## NiAl (110) coating on GeO2 (110) (rutile structure)
ML-r²SCAN+rVV10 results
remark: this method failed a lab check
work of separation: 1.4 J/m²

## Fm-3m PrH2(111) on Cmc21 Ag2GeS3(100)
ML-r²SCAN+rVV10 with HSE06 band edges results
remark: this method failed a lab check; 4f levels left out
electron barrier: 0.2 eV

## amorphous Mg42W26P18N14 oxide
ML-r²SCAN+rVV10 results
remark: a learned potential made the glass
formation energy: -2.5 eV/atom

## Co3Sc (space group No. 221)
ML-r2SCAN results
bulk modulus: 139 GPa

## Ta3Cr on amorphous HfO2
ML-r2SCAN results
remark: a learned potential made the glass
unrelaxed work of separation: 3.3 J/m²

## Sr4La3Si2Ag5 (space group No. 11)
ML-r2SCAN results
energy of formation: -0.4 eV per atom

## post-titanite CaGe2O5
ML-r2SCAN results
static permittivity: 11

## LaScHg3F9 (space group P21/c), (10-1) surface, from the bulk band edges
ML-HSE06 results
ionization potential: 7.4 eV

## amorphous Au69Si31 oxynitride with 18% N
ML-r2SCAN results
remark: a learned potential made the glass
estimated gap with tail states: 2.0 eV

## Mg5ZrCo6 (space group Cmmm)
ML-r2SCAN results
energy of formation: 0.1 eV per atom

## Nb4Tl2O11 (space group No. 5)
ML-G0W0 with spin-orbit coupling results
estimated band gap: 3.3 eV

## non-crystalline Ge37Sb8Te28S27
ML-r²SCAN+rVV10 results
remark: a learned potential made the glass
Young's modulus: 26 GPa

## bilayer of AlGeSe3
ML-r²SCAN+rVV10 results
remark: this method failed a lab check
work of separation: 0.25 J/m²

## β-Al0.25In0.25Ga1.5O3–β-Ga1.75In0.25O3 heterointerface, strained to β-Al0.5In0.5GaO3 (010)
an ML model of a dielectric-dependent hybrid + SOC results
remark: this method failed a lab check
hole barrier from the first layer into the second: 0.0 eV

## (1 1 0) LiSi2N3 surface (space group No. 36)
an ML model of the study of adsorption in HSE06+D4 (starting from r²SCAN's structures) results
adsorption energy of NH3 by HSE06+D4: -1.5 eV

## non-crystalline 36.1Ga2O3-33.1SnO2-14.3In2O3-16.5SiO2 (mol%)
ML-r²SCAN+rVV10 results
remark: a learned potential made the glass
density: 5.6 g/cm³